monoclinic VCuCs<sub>2</sub>O<sub>5</sub> (space group P2<sub>1</sub>/m) | ML-r2SCAN+U and PBEsol+U | reflectance below the gap: 0.12
Sc3Pt8Ga (space group R3m) | ML-r²SCAN | mean interband ε2 from 800 to 2500 nm: 38